Values estimated by a neural network for materials that may not exist (not calculations).

Calculations on calcium sodium phosphate (Pnma, no. 62) (T = 300 K) with ML-r2SCAN yield an isotopically pure lattice thermal conductivity of 3.6 W/(m K).